BaCa3Ti4O12 (Pm) by ML-r2SCAN shifted to the HSE06 gap -> direct absorption at 589 nm 0.0 per μm
lithium astatide (P6₃mc) by ML-r2SCAN+rVV10 shifted to the HSE06 gap -> direct absorption at 589 nm 0.0 per μm
C₁₀H₉TaO₆Zn (P-1) by ML-r2SCAN+rVV10 shifted to the HSE06 gap -> direct absorption at 589 nm 0.0 per μm
SiAl₁₀S₁₀ (Pbam) by ML-r2SCAN shifted to the HSE06 gap -> direct absorption at 589 nm 0.0 per μm
Cs2NbSe3 (P-1) by ML-r2SCAN shifted to the HSE06 gap -> direct absorption at 589 nm 0.1 per μm
Pr₂ZrS₅ (Pnma) by ML-r2SCAN shifted to the HSE06 gap -> direct absorption at 589 nm 0.2 per μm
Pr₂WTe₆O₁₈ (P3c1) by ML-r2SCAN+rVV10 shifted to the HSE06 gap -> direct absorption at 589 nm 0.0 per μm
Sc₂Nb₂Zn₃Pb₃O₁₄ (R3m) by ML-r2SCAN shifted to the HSE06 gap -> direct absorption at 589 nm 0.0 per μm